# Values estimated by a neural network for real and hypothetical materials (not simulated directly)

At the ML-r²SCAN level, Y3InN4 (P3m1) shows a highest longitudinal piezoelectric constant e of 1.39 C/m2.
According to ML-r²SCAN, ordered Al0.3In0.7P (I-42m) has a highest longitudinal piezoelectric constant e of 0.02 C/m2.
According to ML-r²SCAN, SnPdHf (F-43m) has a highest longitudinal piezoelectric constant e of 0.13 C/m2.
At the ML-r²SCAN level, HfSnGe2O7 (C2) shows a highest longitudinal piezoelectric constant e of 1.81 C/m2.
According to ML-r²SCAN, Sr4Si9As4P10 (P1) has a highest longitudinal piezoelectric constant e of 0.33 C/m2.
At the ML-r²SCAN level, Mg2AsPO7 (Cm) shows a highest longitudinal piezoelectric constant e of 1.03 C/m2.
At the ML-r2SCAN+U+rVV10 and HSE06 level, CoW2Cl10 (Cc) shows a highest longitudinal piezoelectric constant e of 0.02 C/m2.
At the ML-r2SCAN+rVV10 and r2SCAN level, GaGeAsS (Pmm2) shows a highest longitudinal piezoelectric constant e of 0.20 C/m2.
According to ML-r2SCAN and HSE06, Be3Ta4SrBa8O22 (C2) has a highest longitudinal piezoelectric constant e of 0.28 C/m2.
At the ML-r²SCAN level, LuBiO3 (R3c) shows a highest longitudinal piezoelectric constant e of 4.65 C/m2.
At the ML-r²SCAN level, YZn2SbO6 (R3) shows a highest longitudinal piezoelectric constant e of 1.17 C/m2.
According to ML-r2SCAN+U and HSE06, ZnFeZrP3O12 (R3c) has a highest longitudinal piezoelectric constant e of 0.13 C/m2.
At the ML-r²SCAN level, ZnMg2S3 (Cc) shows a highest longitudinal piezoelectric constant e of 0.29 C/m2.
At the ML-r2SCAN+rVV10 and r2SCAN level, Nb2Cu3Tl3S8 (C2) shows a highest longitudinal piezoelectric constant e of 0.23 C/m2.
According to ML-r2SCAN+U and HSE06, AlSiON (Pca21) has a highest longitudinal piezoelectric constant e of 0.68 C/m2.
At the ML-r²SCAN level, RbGe3NbO9 (P-6c2) shows a highest longitudinal piezoelectric constant e of 0.00 C/m2.